Crystal; Symmetry; Functional; Result
V2W4InAu; Pmm2; ML-r²SCAN; estimated band gap 0.00 eV
Sr4Nb2IrRhO12; C2; ML-r²SCAN; static dielectric constant 28.3